# Estimates from a network trained on simulations for materials that may not exist

[ML-r²SCAN] TiV(PO4)2 (space group P1): mh = 27.7 m_0
[ML-r2SCAN+rVV10] Sr4SeS3 (space group P2/m): mh = 0.89 m_0
[ML-r²SCAN] K2Na2InRh3S8 (space group P-1): mh = 2.71 m_0
[ML-r2SCAN+rVV10] Mg2CaBr6 (space group P42/mnm): mh = 1.57 m_0